# Learned estimates of DFT results for real and hypothetical materials (not first-principles results)

crystal & symmetry & theory & remark & result \\
\hline
Al$_{2}$VCr$_{8}$AuS$_{16}$ & F$\bar{4}$3m, no. 216 & ML-r2SCAN meta-GGA & - & predicted band gap E$_{g}$ 0.38 eV \\
amorphous Fe40La30Ga30 oxide & - & ML-r2SCAN+rVV10 & a learned potential made the glass & ΔE$_{form}$ -2.64 eV atom⁻¹ \\
Sn(100)/monolayer ZrSe$_{3}$ & - & ML-r2SCAN+rVV10 & - & rigid work of separation 0.69 J m⁻² \\
K$_{5}$MnZrAsO$_{5}$F$_{6}$ & P4/nmm, no. 129 & ML-PBEsol+U & without LO-TO splitting & top zone-centre optical mode 867 cm⁻¹ \\